Machine-learning estimates, not calculations

formula, theory, remark, work of separation [J/m²]
SrS(100) [Fm3̄m]/CaCl₂(010) [Pnnm], ML-estimated r²SCAN+rVV10, -, 0.52
W(110) [Im3̄m]/Sb₂Te₃(0001) [R3̄m], ML-estimated r²SCAN+rVV10, this method failed a lab check: work of separation, 1.81
TaRu(101) [P4/mmm]/ZnSe(110) [F4̄3m], ML-estimated r²SCAN+rVV10, this method failed a lab check: work of separation, 1.89
Co₂MnGa(110) [Fm3̄m]/FePt(001) [P4/mmm], ML-estimated r²SCAN+rVV10, -, 4.8
Pm-3m NbIr3(110) on P4/mmm TiAl(101), ML-estimated r²SCAN+rVV10, -, 5.28
NbSb₂(101̄) [C2/m]/Ru₇B₃(101̄0) [P6₃mc], ML-estimated r²SCAN+rVV10, -, 2.76
Zr₅Si₃(101̄0) [P6₃/mcm]/K₂PtS₂(001) [Immm], ML-estimated r²SCAN+rVV10, this method failed a lab check: work of separation, 0.43
MoO₂(100) [P4₂/mnm]/LaBi(100) [Fm3̄m], ML-estimated r²SCAN+rVV10, -, 1.26
I4/mmm In(101) on Pm-3m TmMg(100), ML-estimated r²SCAN+rVV10, -, 2.33
Au(110) [Fm3̄m]/TiGe₂(010) [Fddd], ML-estimated r²SCAN+rVV10, -, 2.31
YGe₃(010) [Cmcm]/Cr(110) [Im3̄m], ML-estimated r²SCAN+rVV10, -, 3.49
NiB(010) [Cmcm]/BaSb₂O₆(101̄2) [P3̄1m], ML-estimated r²SCAN+rVV10, this method failed a lab check: work of separation, 1.17
LaCd(111) [Pm3̄m]/Ta₃AlC₂(0001) [P6₃/mmc], ML-estimated r²SCAN+rVV10, -, 2.86
Sr(111) bonded to anti-anatase-type Mo₂N(101), ML-estimated r²SCAN+rVV10, "this method has passed no lab check, and failed one on pairs that react", 2.48
Ta₂AlC(0001) [P6₃/mmc]/IrO₂(110) [P4₂/mnm], ML-estimated r²SCAN+rVV10, -, 5.05
P63/mmc Ti(10-11) on I4/mmm VNi3(112), ML-estimated r²SCAN+rVV10, -, 4.98